A fitted model's guesses for known or invented materials (not calculations)

tetragonal Li2CdHfF8 (102) in I-4 (from the bulk band edges) was studied in ML-HSE06, where its ionization potential equals 10.7 eV.
Within ML-HSE06, monoclinic BaAgBi4F24 in C2/c is found to have a predicted band gap Eg of 2.8 eV.